Estimates for ideal, clean interfaces

compound, functional, remark, work of interfacial separation [J/m²]
cubic Ta3Al2C (100)/cubic NdN (100) stack, ML-r2SCAN+rVV10, this method failed a lab check: work of separation, 2.52